Surrogate-model predictions

estimated HSE06 gives Ca in place of one B atom beside As in place of one B atom in cubic BAs (remark: shallow levels aren't counted) a ε(+1/0) measured down from the conduction band edge of 0.53 eV.

ML-estimated HSE06 predicts that Ge at an Al site next to S on the O site in corundum (Al2O3) (remark: shallow levels aren't counted) has a ε(+5/+3) measured down from the conduction band edge of 8.02 eV.

ML-HSE06 predicts that Be at a site normally held by In paired with substitutional Be on the In site at nearest-neighbour distance in bixbyite In2O3 (remark: shallow levels aren't counted) has an energy of the 0/-1 transition below the conduction band bottom of 0.9 eV.

estimated HSE06 predicts that one Na atom in an interstitial position paired with the Fe interstitial at nearest-neighbour distance in diamond cubic Si (remark: shallow levels aren't counted) has a transition level below conduction band (+2/+1) of 0.81 eV.